# ML estimates for real and hypothetical materials (not simulated directly)

Calculations on GaZn3Sc2(10-14) in P-3m1 with ML-DFT (r2SCAN) yield an E_surf of 1.37 J m-2.
Calculations on Au3AsTe4 in P3m1 with ML-r²SCAN+rVV10 yield an incompressibility of 49.2 GPa.